Rough figures, taken from calculations and perturbed at random.

If approximate r2SCAN+rVV10 with HSE06 band edges is used for Pnma SrIn2O4(001) on Fm-3m SrSe(100), the resulting CBO (SrIn2O4 − SrSe) is -0.7 eV.
The entry for cadmium in molybdenum at 500 K records the approximate r2SCAN meta-GGA GB segregation free energy as about -0.99 eV.
With approximate HSE06 hybrid DFT, the E_c − ε(+3/+1) for the beryllium–sulfur complex (BeGa–SO) in β-Ga2O3 is 2.09 eV.
Entry for Ti3InN(100) on a monoclinic MoTe2(001) substrate: approximate r2SCAN+rVV10 work of separation W_sep = 1.2 J m-2.
Approximate r2SCAN meta-GGA predicts the lowest energy found relative to the nearest-neighbour configuration for defects 3.61 Å apart in charge state -3 for the fluorine–vacancy complex (FO–VSn) in rutile SnO2 (P42/mnm, no. 136) (remark: F_O–v_Sn can rearrange into a lower defect) to be 1.51 eV.
The approximate PBE0 value of the binding energy E_b (positive if bound) for In_Hf^-1 + Si_Hf^+1 ⇌ (In_Hf–Si_Hf)^0 for the indium–silicon complex (InHf–SiHf) in monoclinic HfO2 (P21/c, no. 14) is about 0.70 eV.
The approximate r2SCAN (VASP, relaxed) result for the ΔE_seg (bulk reference) of the Si/amorphous Ti0.50Si0.50 interface (sample 15) with As in place of Si at site 4 of layer 2 (neighboring atoms: 1 Ti and 4 Si) is about -0.54 eV.
System: the Ti2Pd/Si(100) metal-semiconductor junction (remark: this method failed its lab check); functional: approximate r2SCAN with HSE06 band edges; Schottky barrier to the conduction band: about 0.4 eV.
Our approximate r2SCAN with HSE06 band edges estimate of the Schottky barrier to the conduction band for the ZrNi3/GaN(0001) metal-semiconductor junction (remark: this method failed its lab check) is about 1.34 eV.
For the 3D migration barrier for migration of the Ta_Mo–Va_Mo pair in Mo, the approximate r2SCAN meta-GGA value is 1.47 eV.
We report the approximate r2SCAN with HSE06 band edges Schottky barrier to the valence band for the Sb/GaP(110) metal-semiconductor junction (remark: this method failed a lab check: a barrier's change between two contacts on one III–V crystal; this method failed a lab check: a barrier's change between two nitrides or other such compounds on Si or Ge) as 1.01 eV.
The approximate HSE06 hybrid DFT number for the band offset shift (InAs − GaSb) of Cl as an interstitial at the interface of InAs on GaSb(001) (1.33×10¹⁴ per cm²) is about 0.17 eV.
For the upper limit of the migration energy for three-dimensional diffusion for migration of the Co_Ti–Va_Ti pair in C54 TiSi2 (Fddd, no. 70) (remark: The search reached its limit of time before it had tried every likely hop, so a lower path is likelier than usual), the approximate r2SCAN meta-GGA value is 4.17 eV.
Approximate HSE06 + spin-orbit coupling | the In0.625Al0.125Ga0.25As–In0.25Ga0.75As0.25Sb0.75 heterointerface grown on In0.75Al0.25As(001) | VBO (In0.625Al0.125Ga0.25As − In0.25Ga0.75As0.25Sb0.75) | about -0.6 eV
Method: approximate HSE06 hybrid DFT; property: E_c − ε(+1/-1); structure: an interstitial hydrogen atom (H_i) in zircon-type ZrSiO4; value: about 1.9 eV.
